These calculated values have been blurred a little, so none is exact

At the approximate HSE06 level, a Te atom occupying a Si site next to Zn on the Si site in Si-I shows a reaction energy gain for Te_Si(+2) + Zn_Si(-1) → Te_Si–Zn_Si(+1) of 1.87 eV.

At the approximate HSE06 level, a complex of Mg replacing a Cu atom and an O vacancy in cuprite Cu2O (remark: Mg_Cu–v_O(0) has rearranged away from the named sites) shows a E_B (neutral) of 0.79 eV.